Estimates, from a fitted model

For each compound: ML-estimated band gap [eV]; ML-estimated melting temperature [K]
SbO2F: 3.57 1185
RbBa2(AsO3)5 (Pc): 4.70 1232
Sr2TbRu0.95Mo0.05O6: 1.41 2143
Zn0.99Cu0.01O: 3.25 2141
CoNa3Se4: 1.16 817
AgBiS1.7Se0.3: 0.83 1012
rhombohedral Sn6Cu6H12O24 (R-3, no. 148): 3.09 1137
Cd2NCl0.01F0.99: 2.52 1283
K2TeCl1.86Br4.14: 2.11 821
SnAg3FeCdSe6: 0.88 1003
ZnMgSrN2: 2.17 1498
SrZn1.2Hg0.8As2: 0.48 1223
LiZrAsS4: 1.97 1059
orthorhombic BiSn2Te2I3 (Cmcm, no. 63): 1.07 700
SnNaAsSe4: 1.69 715
Ru2Nb3Ag3Ca12O25: 1.89 1833
CsI0.96Br0.04: 5.99 886
Zn2La2O5: 4.09 1839
Ca3TiSi2Bi6O18: 3.39 1331
Na3SbSe3.8S0.2: 2.02 813
Cu1.8S0.75Se0.25: 1.85 1266
Cu0.05Ag0.95CrO2: 2.65 1861
CeCu4P12 (Im-3): 0.58 1212
Ti6Hg5AgSe27: 0.87 973